Machine-learning estimates, not calculations

Q: What does ML-predicted DFT-r2SCAN give for interstitial iodine diffusion in cuprite Cu2O (1- charge state)?
A: The migration barrier is 0.33 eV.

Q: What does ML-predicted DFT-r2SCAN give for zinc-vacancy-assisted migration of zinc-site niobium in zinc-blende ZnS (1- charge state)?
A: The migration barrier is 1.71 eV.

Q: What does ML-DFT-r2SCAN give for molybdenum-vacancy-assisted migration of molybdenum-site bismuth in bcc Mo?
A: The migration barrier is 1.79 eV.

Task: estimate the ML-predicted DFT-HSE06 result for interstitial antimony diffusion in fluorite-type CaF2 (5+ charge state).
Answer: migration barrier 2.92 eV

Q: What does ML-estimated DFT-r2SCAN give for interstitial antimony diffusion in rhombohedral LaAlO3 (1- charge state)?
A: The migration barrier is 0.98 eV.

Q: What does ML-DFT-r2SCAN give for Se migration by the vacancy mechanism in ZrO2 [P21/c] (monoclinic, on O's site, paired with a vacancy of O, charge 0)?
A: The migration barrier is 2.81 eV.

Q: What does surrogate DFT-r2SCAN give for interstitial fluorine diffusion in rock-salt TiC?
A: The migration barrier is 2.72 eV.

Task: estimate the ML-DFT-r2SCAN result for interstitial platinum diffusion in corundum Al2O3 (1+ charge state).
Answer: migration barrier 1.76 eV

Q: What does ML-predicted DFT-HSE06 give for tellurium-vacancy-assisted migration of tellurium-site carbon in zinc-blende CdTe (neutral charge state)?
A: The migration barrier is 1.66 eV.

Task: estimate the ML-DFT-r2SCAN result for interstitial bromine diffusion in tetragonal SnO (1- charge state).
Answer: migration barrier 0.25 eV

Q: What does ML-DFT-r2SCAN give for oxygen-vacancy-assisted migration of oxygen-site tellurium in β-Ga2O3 (2+ charge state)?
A: The migration barrier is 2.74 eV.

Task: estimate the ML-DFT-r2SCAN result for interstitial nickel diffusion in wurtzite GaN (1+ charge state).
Answer: migration barrier 0.77 eV